Estimates for ideal, clean interfaces

a cubic LiZn(110)/delafossite PtCoO2(0001) junction was studied in ML-predicted r²SCAN+rVV10, where its work of separation equals 4.7 J/m².

Within ML-predicted r²SCAN+rVV10, a tetragonal TiAlN2(001) [rock salt (100)]/cubic ScPt3(100) junction is found to have a work of separation of 4 J/m².

Within ML-predicted r²SCAN+rVV10, a hexagonal MoS2(0001)/trigonal MgI2(0001) junction is found to have a work of separation of 0.2 J/m².

Within ML-predicted r²SCAN+rVV10, a monoclinic Cu2GeS3(010)/cubic GaSb(110) junction is found to have a work of separation of 0.7 J/m².

Within ML-predicted r²SCAN+rVV10, a 2H delafossite AgAlO2(11-20)/monoclinic Nb2O5(001) junction is found to have a work of separation of 1.4 J/m².

Within ML-predicted r²SCAN+rVV10, a PbFCl-type LaSF(001)/tetragonal CuInSe2(110) junction is found to have a work of separation of 0.6 J/m².

a cementite-type Cr3C(011)/orthorhombic Ru5Si3(010) junction was studied in ML-predicted r²SCAN+rVV10, where its work of separation equals 5.2 J/m².

Within ML-predicted r²SCAN+rVV10, a cubic PrH2(111)/hexagonal InN(10-10) junction (remark: this method failed a lab check: work of separation) is found to have a work of separation of 1.9 J/m².

a B35 CoSn(0001)/cubic InAs(100) junction was studied in ML-predicted r²SCAN+rVV10 (remark: this method failed a lab check: work of separation), where its work of separation equals 2.4 J/m².

a cubic LaSb(100)/rock-salt ThGe(100) junction was studied in ML-predicted r²SCAN+rVV10, where its work of separation equals 1.1 J/m².

Within ML-predicted r²SCAN+rVV10, a cubic SrTl(111)/marcasite-type NiSb2(010) junction is found to have a work of separation of 1.7 J/m².

Within ML-predicted r²SCAN+rVV10, a rhombohedral PdCoO2(0001)/hexagonal InGaO3(0001) junction (remark: this method failed a lab check: work of separation) is found to have a work of separation of 1.9 J/m².

a bcc Cs(111)/trigonal SrGeTeO6(11-22) junction was studied in ML-predicted r²SCAN+rVV10 (remark: this method failed a lab check: work of separation), where its work of separation equals 1.7 J/m².

Within ML-predicted r²SCAN+rVV10, a cubic TiC(100)/tetragonal Cu2CdSiTe4(103) junction (remark: this method failed a lab check: work of separation) is found to have a work of separation of 0.9 J/m².

Pt(001) on MoC(10−10) (tungsten carbide structure) was studied in ML-predicted r²SCAN+rVV10 (remark: this method has passed no lab check, and failed one on pairs that react), where its work of separation equals 4.7 J/m².

a tetragonal CuAu(110)/tetragonal PbF4(001) junction was studied in ML-predicted r²SCAN+rVV10 (remark: this method failed a lab check: work of separation), where its work of separation equals 1.7 J/m².

a rhombohedral NaHoS2(0001)/tetragonal SrMoO4(101) junction was studied in ML-predicted r²SCAN+rVV10, where its work of separation equals 0.8 J/m².

Within ML-predicted r²SCAN+rVV10, a cubic Ca3BiN(110)/cubic BaSe(100) junction is found to have a work of separation of 0.5 J/m².

Within ML-predicted r²SCAN+rVV10, a β-Mn-type Mo3Al2C(100)/orthorhombic RuSb2(010) junction (remark: this method failed a lab check: work of separation) is found to have a work of separation of 2.4 J/m².

a cubic ScPd3(111)/cubic CdTe(111)B junction was studied in ML-predicted r²SCAN+rVV10 (remark: this method failed a lab check: work of separation), where its work of separation equals 1.6 J/m².

Within ML-predicted r²SCAN+rVV10, CoAl(110)/TaSi2(11−21) (remark: this method has passed no lab check, and failed one on pairs that react) is found to have a work of separation of 3.6 J/m².

Within ML-predicted r²SCAN+rVV10, a β-BaO2H2(001)/orthorhombic La3TaO7(110) junction is found to have a work of separation of 1.3 J/m².

a hexagonal LiPd(0001)/trigonal Pd3P2S8(0001) junction was studied in ML-predicted r²SCAN+rVV10 (remark: this method failed a lab check: work of separation), where its work of separation equals 0.9 J/m².

a cubic ScPtSb(110)/orthorhombic Ca3SiO(001) junction was studied in ML-predicted r²SCAN+rVV10, where its work of separation equals 1.7 J/m².